Calculated results with some random noise added

WC-type tantalum mononitride, vacancy-mediated Ti diffusion on the Ta sublattice | approximate DFT (r2SCAN) | (0 0 1) in-plane migration barrier: 3.76 eV
bixbyite yttrium(III) oxide, Ca–Zr complex (CaY–ZrY) | approximate hybrid DFT (HSE06) | binding energy of the complex for Fermi level in the middle of the gap (energy cost of separating the pair): 0.33 eV
HfZrO4 (Pc), W migration by the interstitial mechanism, ordered ferroelectric, charge +6 | approximate DFT (r2SCAN) (remark: r2SCAN's barrier changed by -1.08 eV from the smaller supercell to the larger, so it may not be converged in the cell's size; In r2SCAN a form with the displaced host atom further from the guest, or the host further rearranged, lies up to 0.8 eV below the lowest compact form; The r2SCAN search in 96 sites also met a path whose top is at only about 2.0 eV) | migration barrier height along [0 0 1]: 2.99 eV
2H-MoS2 (P63/mmc), Cl on S's site next to a vacancy of Mo | approximate hybrid DFT (HSE06) | binding energy of the complex for Fermi level in the middle of the gap (energy cost of separating the pair): 1.79 eV
rhombohedral lithium metatantalate, Sbᵢ diffusion, q=+5 | approximate DFT (r2SCAN) | (0 0 1) in-plane migration barrier: 3.72 eV
GeO2 (P3121), K migration by the interstitial mechanism, α-quartz, charge +1 | approximate DFT (r2SCAN) | migration barrier height along [0 0 1]: 0.94 eV
C (Fd-3m), Be on C's site next to N on C's site | approximate hybrid DFT (HSE06) | binding energy of the complex for (Be_C-N_C)⁻¹ formed from Be_C⁻² + N_C⁺¹ (energy cost of separating the pair): 4.08 eV
zinc-blende GaAs (F-43m), C on As's site next to Mg on Ga's site | approximate hybrid DFT (HSE06) | binding energy of the complex for (C_As-Mg_Ga)⁻² formed from C_As⁻¹ + Mg_Ga⁻¹ (energy cost of separating the pair): -0.49 eV
ordered zinc-blende In₀.₅Ga₀.₅As, Niᵢ diffusion, q=0 | approximate DFT (r2SCAN) | barrier to long-range migration in three dimensions: 0.5 eV
wurtzite gallium(III) nitride, Bᵢ diffusion, q=+1 | approximate hybrid DFT (HSE06) | (0 0 1) in-plane migration barrier: 1.57 eV
cubic cadmium(II) telluride, Ga–vacancy complex (GaCd–VTe) | approximate hybrid DFT (HSE06) | binding energy of the complex for (Ga_Cd-V_Te)⁺³ formed from Ga_Cd⁺¹ + V_Te⁺² (energy cost of separating the pair): -0.75 eV
bixbyite indium sesquioxide, Zr–O complex (Zr_In–Oᵢ) | approximate hybrid DFT (HSE06) | transition level ε(+1/-1) measured from the VBM: 2.43 eV
β-gallia, Fe–S complex (FeGa–SO) | approximate hybrid DFT (HSE06) (remark: Fe_Ga–S_O(+4) may not be converged) | transition level ε(+4/+2) measured from the VBM: 0.78 eV
diamond cubic elemental silicon (Fd-3m, #227), Ga–Li complex (Ga_Si–Liᵢ) | approximate hybrid DFT (HSE06) | binding energy of the complex for neutral defects (energy cost of separating the pair): 1.42 eV
wurtzite aluminium nitride, Moᵢ diffusion, q=+2, unpaired electrons: 2 | approximate DFT (r2SCAN) | (0 0 1) in-plane migration barrier: 1.75 eV
baddeleyite (zirconium oxide), Y–F complex (Y_Zr–Fᵢ) | approximate hybrid DFT (HSE06) (remark: Y_Zr–F_i(0) can rearrange into a lower defect; the host may rearrange around Y_Zr–F_i(0); Y_Zr–F_i can rearrange into a lower defect; the host may rearrange around F_i(0); F_i can rearrange into a lower defect) | binding energy of the complex for neutral defects (energy cost of separating the pair): 2.21 eV
InGaZnO₄ (indium gallium zinc oxide) (P2/m, #10), Zn–vacancy complex (ZnGa–VGa), an ordered alloy | approximate hybrid DFT (HSE06) (remark: the host may rearrange around Zn_Ga–v_Ga(0); the host may rearrange around v_Ga(0); v_Ga can rearrange into a lower defect) | binding energy of the complex for neutral defects (energy cost of separating the pair): 0.68 eV
La2O3 (P-3m1), Pd migration by the interstitial mechanism, hexagonal, charge 0 | approximate DFT (r2SCAN) | (0 0 1) in-plane migration barrier: 0.45 eV
Al2O3 (R-3c), Au migration by the interstitial mechanism, corundum, charge +1 | approximate hybrid DFT (HSE06) | barrier to long-range migration in three dimensions: 1.33 eV
wurtzite zinc(II) oxide, Li–H complex (Li_Zn–Hᵢ) | approximate hybrid DFT (HSE06) (remark: Li_Zn probably holds its hole too weakly here) | binding energy of the complex for Fermi level at the conduction band minimum (energy cost of separating the pair): 1.38 eV
zinc-blende Si₀.₅Ge₀.₅ (F-43m, #216), P–P complex (PGe–PGe), an ordered alloy | approximate hybrid DFT (HSE06) (remark: P_Ge–P_Ge can rearrange into a lower defect) | binding energy of the complex for (P_Ge-P_Ge)⁺² formed from P_Ge⁺¹ + P_Ge⁺¹ (energy cost of separating the pair): -0.19 eV
Si₂N₂O (disilicon dinitride oxide) (Cmc2₁, #36), N–vacancy complex (NO–VO) | approximate hybrid DFT (HSE06) | transition level ε(+1/0) measured from the VBM: 1.93 eV
anatase titania, Geᵢ diffusion, q=+4 | approximate DFT (r2SCAN) | barrier to long-range migration in three dimensions: 0.87 eV
zinc-blende ZnS (F-43m, #216), Ag atom occupying a Zn lattice site (AgZn) | approximate hybrid DFT (HSE06) | acceptor ionization energy (0/-1): -0.17 eV